According to ML-RPBE, the (21-30) face of Y4GaRu3 (P6_3/mmc, No. 194) has a NH adsorption energy (RPBE) of -1.01 eV. According to ML-RPBE, the (10-3) face of Ca3PdZn (P2_1/m, No. 11) has a DFT (RPBE) adsorption energy for H* of -0.48 eV.